Within ML-r²SCAN+rVV10, the rubidium lead oxide Rb2PbO2 (space group #15) is found to have a density of 5.60 g/cm³.